CaMg8HgO10 (P31m) by ML-r²SCAN → total (electronic + ionic) dielectric constant 10.6
Sr₃FeRhO₆ (strontium iron rhodium oxide) (R-3c) by ML-r2SCAN+U and HSE06 → total (electronic + ionic) dielectric constant 13.9
SnO(SeO₃) (P2₁2₁2₁) by ML-r2SCAN+D4 → total (electronic + ionic) dielectric constant 8.8
Ba3CaSeO8 (P21) by ML-r²SCAN → total (electronic + ionic) dielectric constant 16.3
Sr6BeSi6O18 (P1) by ML-r²SCAN → total (electronic + ionic) dielectric constant 8.7
WGa₂GeC₄ (Pmn2₁) by ML-r²SCAN → total (electronic + ionic) dielectric constant 14.9
LiNbWO₆ (lithium niobium tungsten oxide) (P1) by ML-r²SCAN → total (electronic + ionic) dielectric constant 26.0
zinc orthotitanate (P2₁/c) by ML-r2SCAN0 → total (electronic + ionic) dielectric constant 9.7
MnScYF6 (P312) by ML-r2SCAN+U and HSE06 → total (electronic + ionic) dielectric constant 8.6
CsNb₂AsO₁₀ (Pc) by ML-HSEsol → total (electronic + ionic) dielectric constant 20.2
Na₅Gd₄Si₄O₁₆Cl (I-4) by ML-r2SCAN and HSE06 → total (electronic + ionic) dielectric constant 12.5
Ba₂Sm₂MgCr₂Ge₂O₁₃ (P-42₁m) by ML-r²SCAN → total (electronic + ionic) dielectric constant 15.6
Na₃MgFe₂(PO₄)₃ (C2/c) by ML-r2SCAN+U and HSE06 → total (electronic + ionic) dielectric constant 9.6
Nb₁₂MoO₃₃ (niobium molybdenum oxide) (P1) by ML-r2SCAN and HSE06 → total (electronic + ionic) dielectric constant 35.7
calcium erbium sulfide (Pnma) by ML-r²SCAN → total (electronic + ionic) dielectric constant 15.6
CuMg₂O₃ (copper magnesium oxide) (Immm) by ML-r2SCAN+U and HSE06 → total (electronic + ionic) dielectric constant 11.2